Estimated by a model fitted to DFT

According to ML-predicted HSE, the Si_Y–Be_i center in bixbyite yttrium sesquioxide (remark: shallow levels aren't counted) has a transition level above valence band (+3/+1) of 3.78 eV. At the ML-estimated HSE level, K on Ga's site next to Ni on Ga's site in beta-Ga2O3 (space group C2/m) shows a binding energy (positive if they attract) (between neutral defects) of 0.98 eV. According to ML-predicted HSE, the F_C–F_C center in 4H-carborundum has a binding energy (positive if they attract) (F_C(+1) + F_C(+1) → F_C–F_C(+2)) of 0.93 eV. According to surrogate HSE, the Vac_Al–Vac_La center in rhombohedral lanthanum aluminium oxide has a binding energy (positive if they attract) (v_Al(+1) + v_La(-2) → v_Al–v_La(-1)) of 1.29 eV. According to estimated HSE, the B_C–H_i center in carbon (space group Fd-3m) (remark: shallow levels aren't counted) has a transition level above valence band (-1/-2) of 5.05 eV. At the ML-predicted HSE level, the C_Zr–Cu_i center in monoclinic zirconium(IV) oxide (space group P2_1/c) shows a binding energy (positive if they attract) (C_Zr(-2) + Cu_i(-1) → C_Zr–Cu_i(-3)) of 2.77 eV. According to ML-estimated HSE, the In_Zr–Vac_Zr center in ordered Hf0.5Zr0.5O2 (space group Pc) (modeled as an ordered alloy) (remark: shallow levels aren't counted) has a transition level above valence band (-3/-5) of 2.18 eV. According to surrogate HSE, the Cl_Se–Na_W center in 2H-tungsten(IV) selenide has a binding energy (positive if they attract) (Cl_Se(+1) + Na_W(-3) → Cl_Se–Na_W(-2)) of 2.16 eV. According to ML-estimated HSE, diffusion of interstitial cobalt in orthorhombic disilicon dinitride oxide (2+ charge state) has a migration barrier of 0.41 eV. At the estimated HSE level, diffusion of interstitial boron in fluorite-type calcium difluoride (1+ charge state) shows a migration barrier of 0.94 eV. At the ML-predicted HSE level, Zn on In's site next to a vacancy of O in bixbyite In2O3 (space group Ia-3) shows a binding energy (positive if they attract) (Zn_In(0) + v_O(+2) → Zn_In–v_O(+2)) of 0.85 eV. At the ML-estimated HSE level, Al on Hf's site next to Sr on Hf's site in monoclinic HfO2 (space group P21/c) shows a binding energy (positive if they attract) (Fermi level at the host's own trapped hole's level) of 0.6 eV. According to ML-HSE, the Ca_Ga–Si_Ga center in CuAu-type In0.5Ga0.5As (modeled as an ordered alloy) has a binding energy (positive if they attract) (Ca_Ga(-1) + Si_Ga(+1) → Ca_Ga–Si_Ga(0)) of 0.35 eV. At the ML-predicted r²SCAN level, vanadium migration by the interstitial mechanism in La2O3 (space group P-3m1) (hexagonal, charge 0) shows a migration barrier of 1.29 eV. At the estimated HSE level, Ca on Mg's site next to N on O's site in MgO (space group Fm-3m) shows a binding energy (positive if they attract) (Ca_Mg(0) + N_O(+3) → Ca_Mg–N_O(+3)) of 0.34 eV. According to ML-HSE, In on W's site next to Y on W's site in 2H-WS2 (space group P63/mmc) has a binding energy (positive if they attract) (between neutral defects) of 0.42 eV. According to estimated HSE, the Vac_O–Co_i center in sapphire (aluminum(III) oxide) has a binding energy (positive if they attract) (v_O(+1) + Co_i(+1) → v_O–Co_i(+2)) of 1 eV. According to ML-predicted HSE, Ag on Si's site next to P on Si's site in alpha-quartz SiO2 (space group P3221) has a binding energy (positive if they attract) (Ag_Si(-1) + P_Si(+1) → Ag_Si–P_Si(0)) of 1.8 eV. According to ML-HSE, a defect pair of aluminum replacing tin and the vanadium interstitial in rutile tin(IV) oxide (space group P4_2/mnm) (remark: shallow levels aren't counted) has a transition level above valence band (+1/0) of 2.82 eV. At the ML-estimated r²SCAN level, diffusion of interstitial ruthenium in indium monophosphide (1+ charge state) shows a migration barrier of 0.86 eV. At the ML-predicted HSE level, the Sb_Si–Ta_Si center in β-trisilicon tetranitride (remark: shallow levels aren't counted) shows a transition level above valence band (0/-1) of 4.19 eV. At the ML-predicted HSE level, Zn on B's site next to a vacancy of B in c-BN (remark: shallow levels aren't counted) shows a transition level above valence band (0/-1) of 1.73 eV. According to ML-estimated HSE, the Pt_Si–Mn_i center in elemental silicon has a binding energy (positive if they attract) (Pt_Si(0) + Mn_i(+1) → Pt_Si–Mn_i(+1)) of 1.27 eV. According to estimated HSE, the Cu_Ti–Co_i center in anatase (titanium(IV) oxide) has a binding energy (positive if they attract) (Cu_Ti(-3) + Co_i(+2) → Cu_Ti–Co_i(-1)) of 1.17 eV. According to surrogate HSE, the Ga_O–Sn_Ga center in indium gallium zinc oxide (space group P2/m) (modeled as an ordered alloy) has a binding energy (positive if they attract) (between neutral defects) of 1.47 eV. According to surrogate HSE, Hf on Ga's site next to Sc on Ga's site in zinc-blende GaAs (space group F-43m) has a binding energy (positive if they attract) (between neutral defects) of 0.04 eV. At the estimated HSE level, the Li_Sc–N_O center in cubic scandium sesquioxide (remark: shallow levels aren't counted) shows a transition level above valence band (-2/-3) of 3.21 eV. According to surrogate r²SCAN, vacancy-assisted diffusion of substitutional silver on carbon sites in rock-salt tantalum(IV) carbide has a migration barrier of 4.32 eV. According to surrogate HSE, the Mg_Ga–Y_Ga center in gallium mononitride has a binding energy (positive if they attract) (between neutral defects) of 0.08 eV. According to ML-predicted r²SCAN, diffusion of interstitial manganese in gallium monophosphide (2+ charge state) has a migration barrier of 0.83 eV. At the ML-predicted HSE level, N on O's site next to interstitial N in wurtzite BeO (space group P63mc) shows a binding energy (positive if they attract) (N_O(0) + N_i(+2) → N_O–N_i(+2)) of 3.24 eV.